Rough figures, taken from calculations and perturbed at random

Task: estimate the approximate r2SCAN result for Ag_i(+1) in HfZrO4 (ordered ferroelectric).
Answer: migration barrier (along [1 0 0]) 1.26 eV

Task: estimate the approximate r2SCAN result for O-site Cl with an adjacent O vacancy in charge state +3 in TiO2 (rutile).
Answer: migration barrier (in all three dimensions) 1.96 eV

Task: estimate the approximate r2SCAN result for As on the Si site paired with a Si vacancy with charge 0 in 3C-SiC (unpaired electrons: 1).
Answer: hopping barrier for long-range diffusion (in all three dimensions) 4.16 eV

Q: What does approximate r2SCAN give for Ti on the Ge site paired with a Ge vacancy in charge state -4 in GeO2 (rutile)?
A: The migration barrier (along [0 0 1]) is 3.71 eV.

Q: What does approximate r2SCAN give for interstitially diffusing F [-1] in zircon, ZrSiO4?
A: The long-range migration barrier (along [0 0 1]) is 0.44 eV.

Q: What does approximate r2SCAN give for mobile interstitial Li [+1] in ZnSe (F-43m) (zinc-blende)?
A: The migration barrier (in all three dimensions) is 0.36 eV.

Q: What does approximate r2SCAN give for mobile interstitial Co in charge state +2 in crystalline InGaZnO4, with Ga and Zn ordered in rows (unpaired electrons: 3)?
A: The diffusion barrier (along [0 1 0]) is 0.26 eV.

Q: What does approximate HSE06 give for the +1 state of diffusing Na interstitials in Ge (diamond-cubic)?
A: The diffusion barrier (in all three dimensions) is 1.26 eV.